# Learned estimates of DFT results for materials that may not exist (not calculations)

1. rhombohedral ScTl2NaCl6 (space group R-3, rhombohedral): ML-r2SCAN+rVV10 hole mass 2.0 m_e
2. CaBr2·4H2O (space group P21/c): ML-r2SCAN+rVV10 hole mass 4 m_e
3. K2SnCl6 (space group P4/mnc): ML-r2SCAN+rVV10 hole mass 2.2 m_e
4. monoclinic C4H10O6Mg (space group C2/c, monoclinic): ML-r2SCAN+rVV10 hole mass 10 m_e
5. Cs4AgAuSb2 (space group C2/m): ML-r²SCAN hole mass 1.9 m_e
6. MgGa2SiO6 (space group P21/c): ML-r²SCAN hole mass 5 m_e
7. monoclinic In2Ge2S5 (space group C2/m, monoclinic): ML-r2SCAN+rVV10 hole mass 0.7 m_e
8. orthorhombic Cu3O5B (space group Pnma, orthorhombic): ML-r2SCAN+U hole mass 3 m_e
9. orthorhombic RbGeON (space group Pca2_1, orthorhombic): ML-r²SCAN hole mass 4 m_e
10. monoclinic PaSr2Rb3S6 (space group C2/m, monoclinic): ML-r2SCAN+rVV10 hole mass 3.1 m_e
11. YBiTeO6 (space group P1): ML-r2SCAN+U hole mass 2.2 m_e
12. Ba4Sb2S (space group P21/m): ML-r2SCAN+rVV10 hole mass 1.0 m_e